A fitted model's guesses for materials that may not exist:

Within ML-r2SCAN+rVV10 with HSE06 band edges, Ti(0001) on LaOCl(001) (matlockite structure) is found to have an n-SBH of 1.17 eV.